Estimated by a model fitted to DFT

monoclinic HfO2 (P21/c), vacancy of O next to interstitial N by surrogate HSE06 => binding energy Eb ((V_{O}–N_{i})⁻ from V_{O}²⁺ + N_{i}³⁻, positive if bound) 3.81 eV